Within ML-hybrid DFT (HSE06), K8H15C16Cl3O9 in P21/c is found to have a predicted band gap of 5.05 eV. a-Si0.8Ba0.18Al0.02O0.813N0.665 was studied in ML-r2SCAN with HSE06's shift (remark: a learned potential made the glass; this method failed a lab check), where its predicted optical band gap E_g from the Tauc plot equals 4.89 eV. Cs4Rb4I7F in P4/mmm was studied in ML-DFT (r2SCAN), where its bulk modulus equals 11.4 GPa. Pt3Sn on a Ga2AsSb(110) substrate was studied in ML-r2SCAN with HSE06 band edges (remark: this method failed a lab check), where its n-type Schottky barrier equals 0.20 eV. a LaAsTe(101) (Pnma)/V2O5(001) (P21/m) junction was studied in ML-r2SCAN+rVV10 with HSE06 band edges, where its valence-band edge of the film above that of the substrate equals 2.47 eV. Within ML-DFT (r2SCAN), a-Hf0.63Mg0.19Si0.13La0.05O0.766N0.679 (remark: a learned potential made the glass) is found to have a zero-frequency dielectric constant of 20.0. Within ML-DFT (r2SCAN), the SrSnO3 (10-12) surface in P63/mmc is found to have an ionization energy of 5.90 eV. Within ML-r2SCAN with HSE06's shift, a-Si0.36Mg0.29Al0.18Zr0.17O1.178N0.295 (remark: a learned potential made the glass; this method failed a lab check) is found to have a predicted optical band gap E_g from the Tauc plot of 4.50 eV. Within ML-DFT (r2SCAN), the Ti4C3 (010) surface in Cmmm is found to have a r²SCAN adsorption energy of H of -1.12 eV. crystalline Ti3WN4 on top of amorphous HfO2, with 7 O/nm² at the interface was studied in ML-DFT (r2SCAN) (remark: a learned potential made the glass), where its rigid work of separation equals 4.55 J m-2. A substitutional lithium impurity at the magnesium site in KMgF3 in Pm-3m (under the most favorable growth conditions for the defect) was studied in ML-r2SCAN with HSE06 band edges (remark: further charges may be stable), where its defect formation energy at mid-gap equals -1.70 eV. amorphous Sb17Si30As7Te28Se18 was studied in an ML model of a learned potential, where its mass density (ρ) equals 4.43 g/cc.